Estimates, from a fitted model

Columns: ML-estimated static dielectric constant; ML-estimated Debye temperature [K]; ML-estimated shear modulus [GPa]
RbNaSeO4, 6.2 285 16.2
NdScSe3, 21.5 258 33.3
Ba2EuTaO6, 36.1 359 68
KAgP2S6, 9.2 202 9.8
Zr2HAuO6, 17.5 391 61
Cs0.94Tl0.06F, 8.7 160 9.2
NdCrSSe2, 18.9 288 40.8
PbTi0.58Hf0.42O3, 390 292 45.9